Surrogate-model predictions (not simulated directly).

ML-r2SCAN+rVV10 with HSE06 band edges gives monolayer arsenene on Tl(10-10) (remark: this method failed a lab check) an electron injection barrier of 0.5 eV.
ML-r2SCAN+rVV10 with HSE06 band edges gives WS2 monolayer supported on TiN(100) (remark: this method failed a lab check) an electron injection barrier of 0.1 eV.
ML-r2SCAN+rVV10 with HSE06 band edges gives GaS monolayer supported on VN(100) (remark: this method failed a lab check) an electron injection barrier of 0.4 eV.
ML-r2SCAN+rVV10 with HSE06 band edges predicts that monolayer MoSSe (S side down) on IrTe2 (remark: this method failed a lab check) has an electron injection barrier of 0.6 eV.
ML-r2SCAN+rVV10 with HSE06 band edges gives monolayer Sb2Te3 on Ru(0001) (remark: this method failed a lab check) an electron injection barrier of -0.3 eV.
ML-r2SCAN+rVV10 with HSE06 band edges predicts that HfS2 monolayer supported on Ir(100) (remark: this method failed a lab check) has an electron injection barrier of 0.7 eV.
ML-r2SCAN+rVV10 with HSE06 band edges gives arsenene monolayer supported on IrO2(110) (remark: this method failed a lab check) an electron injection barrier of 0.7 eV.
ML-r2SCAN+rVV10 with HSE06 band edges predicts that h-BN monolayer supported on Hf(10-10) (remark: this method failed a lab check) has an electron injection barrier of 1.9 eV.
ML-r2SCAN+rVV10 with HSE06 band edges gives HfSe2 monolayer supported on Al(111) (remark: this method failed a lab check) an electron injection barrier of 0.2 eV.
ML-r2SCAN+rVV10 with HSE06 band edges predicts that phosphorene monolayer supported on graphite (remark: this method failed a lab check) has an electron injection barrier of 0.7 eV.
ML-r2SCAN+rVV10 with HSE06 band edges gives ZrSe3 monolayer supported on Ag(100) (remark: this method failed a lab check) an electron injection barrier of 0.3 eV.
ML-r2SCAN+rVV10 with HSE06 band edges predicts that MoTe2 monolayer supported on Ag(100) (remark: this method failed a lab check) has an electron injection barrier of 0.5 eV.
ML-r2SCAN+rVV10 with HSE06 band edges predicts that PtS2 monolayer supported on CuZn(110) (remark: this method failed a lab check) has an electron injection barrier of 1.0 eV.
ML-r2SCAN+rVV10 with HSE06 band edges predicts that InSe monolayer supported on AuAl2(111) (remark: this method failed a lab check) has an electron injection barrier of 0.2 eV.
ML-r2SCAN+rVV10 with HSE06 band edges gives monolayer BiOI on VN(100) (remark: this method failed a lab check) an electron injection barrier of -0.5 eV.
ML-r2SCAN+rVV10 with HSE06 band edges predicts that h-BN monolayer supported on IrO2(110) (remark: this method failed a lab check) has an electron injection barrier of 4.0 eV.
ML-r2SCAN+rVV10 with HSE06 band edges gives BiOI monolayer supported on Ga(010) (remark: this method failed a lab check) an electron injection barrier of -0.4 eV.
ML-r2SCAN+rVV10 with HSE06 band edges predicts that PtS2 monolayer supported on Fe(110) (remark: this method failed a lab check) has an electron injection barrier of 1.3 eV.
ML-r2SCAN+rVV10 with HSE06 band edges predicts that arsenene monolayer supported on NbN(100) (remark: this method failed a lab check) has an electron injection barrier of 0.3 eV.
ML-r2SCAN+rVV10 with HSE06 band edges gives MoSi2N4 monolayer supported on NiSi2(111) (remark: this method failed a lab check) an electron injection barrier of 0.8 eV.
ML-r2SCAN+rVV10 with HSE06 band edges gives monolayer BiOCl on Ir(100) (remark: this method failed a lab check) an electron injection barrier of 0.0 eV.
ML-r2SCAN+rVV10 with HSE06 band edges predicts that InSe monolayer supported on Ag(111) (remark: this method failed a lab check) has an electron injection barrier of 0.1 eV.
ML-r2SCAN+rVV10 with HSE06 band edges predicts that monolayer Bi2Te3 on Ir(100) (remark: this method failed a lab check) has an electron injection barrier of -0.5 eV.
ML-r2SCAN+rVV10 with HSE06 band edges predicts that MoSSe monolayer (Se side down) supported on NbS2 (remark: this method failed a lab check) has an electron injection barrier of 1.8 eV.
ML-r2SCAN+rVV10 with HSE06 band edges gives GeS monolayer supported on Ir(111) (remark: this method failed a lab check) an electron injection barrier of 1.0 eV.
ML-r2SCAN+rVV10 with HSE06 band edges gives PbI2 monolayer supported on HfN(100) (remark: this method failed a lab check) an electron injection barrier of 0.5 eV.
ML-r2SCAN+rVV10 with HSE06 band edges predicts that ZrS3 monolayer supported on Au(110) (remark: this method failed a lab check) has an electron injection barrier of 0.1 eV.
ML-r2SCAN+rVV10 with HSE06 band edges gives monolayer antimonene on Ag(110) (remark: this method failed a lab check) an electron injection barrier of 0.6 eV.
ML-r2SCAN+rVV10 with HSE06 band edges predicts that WSi2N4 monolayer supported on ZrC(100) (remark: this method failed a lab check) has an electron injection barrier of 0.7 eV.
ML-r2SCAN+rVV10 with HSE06 band edges gives monolayer α-In2Se3 (octahedral In down) on In(101) (remark: this method failed a lab check) an electron injection barrier of -0.6 eV.
ML-r2SCAN+rVV10 with HSE06 band edges predicts that Bi2Se3 monolayer supported on RuAl(110) (remark: this method failed a lab check) has an electron injection barrier of -0.5 eV.